Approximate values from a learned model for known or invented materials

With ML-r2SCAN+rVV10, we obtain for a-Hf0.55Al0.25Si0.2O0.09N1.19 (remark: a learned potential made the glass) a ΔE_f of -1.64 eV/atom.
Calculations on Zr55Mo45 metallic glass with ML-r2SCAN meta-GGA (remark: a learned potential made the glass) yield a ΔE_f of 0.17 eV/atom.